Estimated by a model fitted to DFT

ML-HSE06 predicts that the Ni_Si-P_C pair in 4H-SiC has an energy gain upon Ni_Si(0) + P_C(+1) → Ni_Si–P_C(+1) of 0.6 eV. surrogate HSE06 predicts that As on O's site next to interstitial O in ferroelectric orthorhombic HfO2 (remark: shallow levels aren't counted) has a thermodynamic +5/+3 level above the valence band of 1.38 eV.